# Values estimated by a neural network for known or invented materials (not first-principles results)

* NiCu4Se (P4/nmm): ML-r2SCAN K_0 68 GPa
* Cu6SnAl3 (P3m1): ML-r2SCAN K_0 124 GPa
* CuSi (P4/mmm): ML-r2SCAN K_0 133 GPa
* Y2AgGa (Fm-3m): ML-r2SCAN K_0 72 GPa
* Mg6Sb2S9 (P-31m): ML-r²SCAN+rVV10 K_0 67 GPa
* Ag3S4 (C2/m): ML-r2SCAN K_0 47.9 GPa
* HfMgAs2Sb2 (P4mm): ML-r2SCAN K_0 77 GPa
* post-spinel NaRu2O4: ML-r2SCAN K_0 178 GPa
* Zn2V3O8 (P31c): ML-r²SCAN+U K_0 159 GPa
* Zr4TlC2 (P63/mmc): ML-r2SCAN K_0 133 GPa
* Mg3Ni2In3 (C2/m): ML-r2SCAN K_0 67 GPa
* NiSr3Tl (Cmcm): ML-PBEsol K_0 25.4 GPa